Surrogate-model predictions

| crystal | space group | case | theory | remark | result |
|---|---|---|---|---|---|
| polar orthorhombic HfO2 | - | interstitial Cu next to interstitial Fe | ML-estimated HSE06 | shallow levels aren't counted | +2/+1 level, VBM-referenced 3.34 eV |
| 4H-SiC | - | 1NN complex of a single Al atom replacing Si with Mg on the C sublattice | ML-HSE06 | shallow levels aren't counted | transition level above valence band (+3/+2) 0.01 eV |
| diamond cubic Si | Fd-3m | extra H atom between lattice sites immediately neighbouring the Li interstitial | estimated HSE06 | shallow levels aren't counted | ε(+2/0) referenced to the valence band edge 0.09 eV |